The following values are all machine-learning estimates of the named functional's results, rather than calculations or measurements. Some random noise has been added.

Method: surrogate r2SCAN+rVV10; property: work of separation (relaxed, with the impurity staying on whichever surface gives the lower energy); structure: a layer of Al3Sc(111) on a substrate of SiC(11-20) (4H structure) with 4.7e14 atoms/cm² of Cr sandwiched between them (remark: this method failed its lab check); value: 2.9 J/m².
In the surrogate HSE06 description of an extra F atom between lattice sites trapped at the As monovacancy in GaAs (F-43m), the defect-pair binding energy (all species neutral, positive for attraction) is about 3.64 eV.
According to surrogate r2SCAN, the work of separation after relaxation for Ag(111) deposited over 8.0 atoms of P per square nanometre on InTaO4(010) (wolframite structure) (remark: not checked against measurements) equals 0.4 J/m2.
The surrogate HSE06 total binding energy for the vacancy-dopant cluster Sn2SV in Ge (remark: all defects neutral) is 3.1 eV.
[surrogate r2SCAN+rVV10] The relaxed film-substrate work of separation for an interface holding P at a dose of 9.2e14 cm^-2 between Sn(100) and tugarinovite-type MoO2(-101) (remark: this method has passed no lab check, and failed one on pairs that react) is 0.70 J/m².
[surrogate HSE06] The pair dissociation energy (energy needed to split the neutral pair into isolated neutral defects) for one Ru atom in place of a host W atom and an extra C atom between lattice sites in adjacent positions in the bulk 2H-WSe2 lattice is 0.8 eV.
We consider the defect in Si made by adding an extra N atom between lattice sites to a monovacancy with three Se substituted in its first shell, for which the surrogate HSE06 sequential binding energy (energy with which the preformed neutral cluster holds one further neutral interstitial) is 1.73 eV.
The segregation energy (dopant energy at the best interface site minus that inside the semiconductor) obtained with surrogate r2SCAN for interstitial N at the plane of contact between Cu and Ge(110) (remark: an idealized interface) is -1.6 eV.
The surrogate HSE06 prediction for the pair binding energy (neutral charge states, negative if unbound) of a single O atom replacing Si and substitutional Pt on the Ge site in adjacent positions in the SiGe lattice is 1.6 eV.
With surrogate r2SCAN, the segregation energy (negative when the best interface site is more stable than a site inside the semiconductor) for interstitial Nb located at the SiGe(110)/V3Ge boundary (remark: an idealized interface) is about -2.3 eV.
Property: film-substrate work of separation (including relaxation, with the impurity remaining on the surface where it is more stable); system: In(101)/sinoite-type Si2N2O(010) with Al at 4.7 atoms per nm² between film and substrate (remark: not checked against measurements); surrogate r2SCAN value: 0.9 J/m².
Estimated binding energy (neutral pair relative to its separate neutral parts, positive if bound) for WS2 (P63/mmc) containing an interstitial C atom and Zn at a site normally held by W as nearest neighbours (surrogate HSE06): about 1.8 eV.
For the defect binding energy (pair and separate parts all uncharged, positive means bound) for the C_Ge substitutional defect directly beside Ni substituting for Si in SiGe (F-43m), the surrogate HSE06 value is 0.7 eV.
With surrogate r2SCAN, the solute segregation energy (energy with the dopant at its preferred interface site less that with it in the semiconductor) for the H interstitial sitting between the Rh2Si (Co2Si type) film and the Si(111) surface (remark: an idealized interface) is -1.11 eV.
Entry for an interstitial Ru atom at the buried interface of Pt-covered Ge(001) (remark: an idealized interface): surrogate r2SCAN dopant segregation energy = -1.6 eV.
